Learned estimates of DFT results for possibly hypothetical materials.

[ML-r2SCAN+U] GaAlF6 in R-3, (12-32) surface, from the bulk band edges: ionization energy = 11.78 eV
[ML-r2SCAN+rVV10] SnRb5P3 in Pnma, (012)-oriented surface, from the bulk band edges: ionization energy = 2.28 eV
[ML-r2SCAN meta-GGA] CdMg4S5 in I-4m2, (100) surface, from the bulk band edges: ionization energy = 6.50 eV
[ML-r2SCAN+rVV10] RbSbSe2 in P21/c, (110)-oriented surface, from the bulk band edges: ionization energy = 4.43 eV
[ML-HSE06 hybrid DFT] TaGa3Ni3Si2O14 in P321, (10-12)-oriented surface, from the bulk band edges: ionization energy = 8.42 eV
[ML-HSE06 hybrid DFT] Cu6NaKS4 in C2/m, (110)-oriented surface, from the bulk band edges: ionization energy = 4.06 eV
[ML-HSE06 hybrid DFT] Fr2CdAt4 in P21/m, (010) surface, from the bulk band edges: ionization energy = 5.72 eV
[ML-r2SCAN meta-GGA] Ta2Hf2O9 in C2/c, (110)-oriented surface, from the bulk band edges: ionization energy = 7.12 eV
[ML-HSE06 hybrid DFT] InNaO2 in R-3m, (10-14)-oriented surface, from the bulk band edges: ionization energy = 6.14 eV
[ML-HSE06 hybrid DFT] Cd9Al8Mg3O24 in R-3c, (10-10)-oriented surface, from the bulk band edges: ionization energy = 7.12 eV
[ML-HSE06 hybrid DFT] Na(CH4ON2)Cl·H2O in C2, (001)-oriented surface, from the bulk band edges: ionization energy = 7.20 eV
[ML-HSE06 hybrid DFT] Be2OSe in P-4m2, (110)-oriented surface, from the bulk band edges: ionization energy = 6.42 eV
[ML-r2SCAN+rVV10] K2NaSb in F-43m, (331) surface, from the bulk band edges: ionization energy = 2.67 eV
[ML-r2SCAN meta-GGA] Sr2ZnB2O6 in C2/m, (001)-oriented surface, from the bulk band edges: ionization energy = 4.58 eV
[ML-HSE06 hybrid DFT] Li11FeW7O28 in Cm, (001) surface, from the bulk band edges: ionization energy = 8.27 eV
[ML-HSE06 hybrid DFT] Pt3Sr2O8 in C2/m, (31-1)-oriented surface, from the bulk band edges: ionization energy = 5.78 eV
[ML-HSE06 hybrid DFT] C6H6CaN8O4 in P21/c, (021)-oriented surface, from the bulk band edges: ionization energy = 7.75 eV
[ML-r2SCAN meta-GGA] ZnBi2GeO6 in R-3, (0001)-oriented surface, from the bulk band edges: ionization energy = 5.37 eV
[ML-HSE06 hybrid DFT] Zr3Ni2O8 in C2/m, (100)-oriented surface, from the bulk band edges: ionization energy = 6.82 eV
[ML-r2SCAN meta-GGA] ThSiPO2N3 in P21/c, (21-1)-oriented surface, from the bulk band edges: ionization energy = 6.12 eV
[ML-HSE06 hybrid DFT] C9H6CoCl6O2 in C2/m, (100)-oriented surface, from the bulk band edges: ionization energy = 6.61 eV
[ML-r2SCAN+rVV10] OsLa6NaO12 in R-3, (10-17)-oriented surface, from the bulk band edges: ionization energy = 4.28 eV
[ML-HSE06 hybrid DFT] ThMgAsN in P4/nmm, (112) surface, from the bulk band edges: ionization energy = 4.27 eV
[ML-r2SCAN+rVV10] ordered ZnTe0.5S0.5 in I-42d, (101)-oriented surface, from the bulk band edges: ionization energy = 5.84 eV
[ML-HSE06 hybrid DFT] ZnLaPO in P4/nmm, (112)-oriented surface, from the bulk band edges: ionization energy = 4.22 eV
[ML-r2SCAN+U] Rb3TiF6 in P-1, (001) surface, from the bulk band edges: ionization energy = 2.39 eV
[ML-HSE06 hybrid DFT] C14H18O7 in P21, (101)-oriented surface, from the bulk band edges: ionization energy = 6.78 eV
[ML-r2SCAN meta-GGA] Sr3AcRu2O9 in P63/mmc, (0001) surface, from the bulk band edges: ionization energy = 2.33 eV
[ML-HSE06 hybrid DFT] BaCsP in F-43m, (110)-oriented surface, from the bulk band edges: ionization energy = 2.63 eV
[ML-r2SCAN meta-GGA] VMg2Y3S8 in R-3m, (10-11)-oriented surface, from the bulk band edges: ionization energy = 4.69 eV
[ML-HSE06 hybrid DFT] Cu3Be2O5 in P-4m2, (112) surface, from the bulk band edges: ionization energy = 6.43 eV
[ML-r2SCAN+rVV10] GaBSb2 in R3m, (11-20)-oriented surface, from the bulk band edges: ionization energy = 4.48 eV